ZnMg2Te2S (space group Cmc2_1), Te_S by ML-DD-RSH-CAM (remark: further charges may be stable) → charge-state transition level (+1/0) referenced to the VBM 0.16 eV
TaYSr2O6 (space group P2_1/c), Hf_Ta by ML-HSE06 (remark: further charges may be stable) → charge-state transition level (+1/0) referenced to the VBM 0.64 eV